Machine-learning estimates for real and hypothetical materials:

P2$_1$/c molybdenum dioxide (10$\bar{1}$)/Pnnm ruthenium diarsenide (001)
functional: ML-r²SCAN+rVV10 with HSE06 band edges
remark: this method failed a lab check
p-type barrier height: 0.48 eV

P6/mmm TaB2(0001) on P21/m HfS3(001)
functional: ML-r²SCAN+rVV10 with HSE06 band edges
remark: this method failed a lab check
p-type barrier height: 1.91 eV

Fm$\bar{3}$m holmium monosulfide (100)/P4/nmm BaZrN$_2$(001)
functional: ML-r²SCAN+rVV10 with HSE06 band edges
remark: this method failed a lab check; 4f levels left out
p-type barrier height: 1.98 eV

P$\bar{6}$2m Pd$_2$Ge(10$\bar{1}$1)/P$\bar{3}$m1 SrZn$_2$As$_2$(0001)
functional: ML-r²SCAN+rVV10 with HSE06 band edges
remark: this method failed a lab check
p-type barrier height: 0.35 eV

P-6m2 NbN(10-10) on P42/nmc HfO2(100), fit 2
functional: ML-r²SCAN+rVV10 with HSE06 band edges
remark: this method failed a lab check
p-type barrier height: 3.10 eV

P63/mmc Nd(0001) on P63/mmc Li3As(0001)
functional: ML-r²SCAN+rVV10 with HSE06 band edges
remark: this method failed a lab check; 4f levels left out
p-type barrier height: 1.29 eV

Im-3m Cr(100) on Pnma SrZrO3(010)
functional: ML-r²SCAN+rVV10 with HSE06 band edges
remark: this method failed a lab check
p-type barrier height: 4.07 eV

P-3m1 SiTe2(0001) on Fd-3m La2Zr2O7(110)
functional: ML-r²SCAN+rVV10 with HSE06 band edges
remark: this method failed a lab check
p-type barrier height: 1.70 eV

Fm$\bar{3}$m vanadium dihydride (111)/Fm$\bar{3}$m sodium oxide (111)
functional: ML-r²SCAN+rVV10 with HSE06 band edges
remark: this method failed a lab check
p-type barrier height: 0.92 eV

Fm$\bar{3}$m PtIn$_2$(110)/R$\bar{3}$m RbDyO$_2$(10$\bar{1}$4), lattice match 2
functional: ML-r²SCAN+rVV10 with HSE06 band edges
remark: this method failed a lab check; 4f levels left out
p-type barrier height: 2.68 eV

Pm$\bar{3}$m TbZn(100)/Pnma germanium selenide (001)
functional: ML-r²SCAN+rVV10 with HSE06 band edges
remark: this method failed a lab check; 4f levels left out
p-type barrier height: 0.82 eV

P6$_2$22 niobium digermanide (0001)/R$\bar{3}$c In$_5$Cl$_9$(10$\bar{1}$1)
functional: ML-r²SCAN+rVV10 with HSE06 band edges
remark: this method failed a lab check
p-type barrier height: 2.61 eV